Surrogate-model predictions

Task: estimate the ML-predicted HSE06 result for Te on Ge's site next to interstitial O in diamond-cubic Ge [Fd-3m].
Answer: complex binding energy, Te_Ge(+2) + O_i(0) → Te_Ge–O_i(+2) 0.11 eV

Q: What does ML-predicted HSE06 give for the Fe_i-K_i pair in crystalline InGaZnO4, with Ga and Zn ordered in rows?
A: The binding energy (attraction positive) for Fe_i(+1) + K_i(+1) → Fe_i–K_i(+2) is -0.24 eV.

Q: What does ML-estimated HSE06 give for a complex of Ca at an Al site and Ta at an Al site in rhombohedral LaAlO3 [R-3c]?
A: The binding energy at E_F = the valence band's top is -0.22 eV.

Q: What does estimated HSE06 give for Mg occupying one Si site and the Be_i defect side by side in α-quartz SiO2?
A: The binding energy for all-neutral constituents is 8.78 eV.

Task: estimate the estimated HSE06 result for a nearest-neighbor pair of an O_N substitution and Cl on the N site in wurtzite GaN.
Answer: pair binding energy for a Fermi level at mid-gap -0.82 eV

Task: estimate the estimated HSE06 result for interstitial C next to interstitial H in zinc-blende ZnS [F-43m].
Answer: charge-conserving binding energy for C_i(0) + H_i(+1) → C_i–H_i(+1) 1.33 eV

Q: What does surrogate HSE06 give for In on Ge's site next to Sb on Ge's site in α-quartz GeO2?
A: The binding energy (positive if they attract) (Fermi level at mid-gap) is 0.81 eV.

Q: What does surrogate HSE06 give for C occupying one Si site as a nearest neighbour of substitutional In on the Ge site in SiGe, ordered as zinc blende (the real alloy is random)?
A: The binding energy of the neutral pair is 0.52 eV.

Q: What does ML-HSE06 give for an extra, interstitial beryllium atom next to a F_i interstitial in rutile TiO2?
A: The binding energy (positive if they attract) (Fermi level at mid-gap) is 0.33 eV.

Q: What does ML-predicted HSE06 give for the B-on-In substitution directly beside a single P interstitial in zinc-blende InP [F-43m]?
A: The complex binding energy for total charge 0 is 0.96 eV.

Q: What does ML-HSE06 give for a complex of a single Si atom replacing Hf and the Ge-on-Hf substitution at nearest-neighbour separation in Hf0.5Zr0.5O2 in hafnia's polar orthorhombic form, with Hf and Zr in alternate (001) planes?
A: The binding energy (positive if they attract) (Ge_Hf(+1) + Si_Hf(+1) → Ge_Hf–Si_Hf(+2)) is 0.41 eV.

Task: estimate the surrogate HSE06 result for the S_C substitutional defect directly beside the Co_i defect in 4H-SiC.
Answer: binding energy, neutral complex from neutral partners 0.91 eV

Q: What does estimated HSE06 give for Mg on the Si sublattice with La at a site normally held by Hf as its nearest neighbour in hafnon (HfSiO4)?
A: The binding energy for all-neutral constituents is 0.94 eV.

Task: estimate the surrogate HSE06 result for Zr on Al's site next to interstitial Cl in alpha-Al2O3.
Answer: binding energy (positive if they attract) (Zr_Al(+1) + Cl_i(+1) → Zr_Al–Cl_i(+2)) 0.08 eV

Task: estimate the surrogate HSE06 result for a single F interstitial directly beside interstitial Cu in m-HfO2.
Answer: pair binding energy at total charge +2 0.57 eV

Q: What does surrogate HSE06 give for a nearest-neighbor pair of Y in place of one Zr atom and Cd replacing a Si atom in zircon-type ZrSiO4?
A: The binding energy when E_F lies at the valence band's top is 0.41 eV.

Q: What does surrogate HSE06 give for an extra F atom between lattice sites and Be occupying one Ga site on neighbouring sites in zinc-blende GaP [F-43m]?
A: The energy lowering upon pairing, Be_Ga(-1) + F_i(+1) → Be_Ga–F_i(0) is 1.01 eV.

Task: estimate the surrogate HSE06 result for Mg on Si's site next to Ta on Si's site in beta-Si3N4.
Answer: energy lowering upon pairing, Mg_Si(-2) + Ta_Si(-1) → Mg_Si–Ta_Si(-3) -0.72 eV

Q: What does surrogate HSE06 give for substitutional Sr on the Ga sublattice beside substitutional Nb on the Ga sublattice in zinc-blende GaSb [F-43m]?
A: The binding energy at E_F = the conduction band's bottom is 0.03 eV.

Q: What does surrogate HSE06 give for Be on Si's site next to Pd on Si's site in diamond cubic Si?
A: The binding energy for E_F pinned at the conduction band's bottom is 0.21 eV.

Task: estimate the estimated HSE06 result for a nearest-neighbor pair of a Li interstitial and a Cl_C substitution in diamond.
Answer: energy gain upon Cl_C(-1) + Li_i(0) → Cl_C–Li_i(-1) 4.58 eV

Task: estimate the surrogate HSE06 result for a V_Mg vacancy paired with an extra, interstitial Co atom in MgO [Fm-3m].
Answer: binding energy in the neutral charge state 9.86 eV

Task: estimate the estimated HSE06 result for an Al atom occupying a Sc site next to a vacant Sc site in bixbyite Sc2O3.
Answer: complex binding energy, Al_Sc(0) + v_Sc(0) → Al_Sc–v_Sc(0) 0.61 eV

Q: What does ML-HSE06 give for molybdenum in place of one indium atom next to a hydrogen interstitial in bixbyite In2O3?
A: The reaction energy gain for Mo_In(+2) + H_i(+1) → Mo_In–H_i(+3) is -0.63 eV.

Task: estimate the ML-estimated HSE06 result for carbon on the nitrogen site next to magnesium at a silicon site in orthorhombic Si2N2O.
Answer: binding energy with pair and constituents neutral 0.94 eV

Q: What does estimated HSE06 give for the first-neighbour pair formed by As at a site normally held by N and the W-on-Al substitution in wurtzite AlN [P63mc]?
A: The binding energy (positive if they attract) (As_N(0) + W_Al(+1) → As_N–W_Al(+1)) is 0.86 eV.

Q: What does estimated HSE06 give for an As_i interstitial beside a vacant Ga site in zinc-blende GaAs?
A: The binding energy (positive if they attract) (Fermi level at mid-gap) is 2.43 eV.

Q: What does ML-estimated HSE06 give for one Cr atom in an interstitial position and Si substituting for Zn on neighbouring sites in wurtzite ZnO [P63mc]?
A: The binding energy (Fermi level at the conduction band's bottom) is 0.19 eV.

Task: estimate the ML-estimated HSE06 result for C on Sn's site next to interstitial Cl in rutile SnO2 [P42/mnm].
Answer: binding energy (positive if they attract) (C_Sn(0) + Cl_i(+1) → C_Sn–Cl_i(+1)) 1.46 eV

Task: estimate the surrogate HSE06 result for C on Ga's site next to Nb on In's site in CuAu-I ordered InGaAs2 [P-4m2] (an ordered alloy).
Answer: binding energy of the neutral pair 0.14 eV

Task: estimate the ML-estimated HSE06 result for Zn on the Y site beside Zn replacing an Y atom in cubic Y2O3 [Ia-3].
Answer: binding energy for Zn_Y(-1) + Zn_Y(-1) → Zn_Y–Zn_Y(-2) 0.08 eV

Task: estimate the surrogate HSE06 result for one S atom in place of a host N atom in the first coordination shell of substitutional Cu on the B site in BN [F-43m].
Answer: binding energy (attraction positive) for Cu_B(-1) + S_N(+1) → Cu_B–S_N(0) 1.33 eV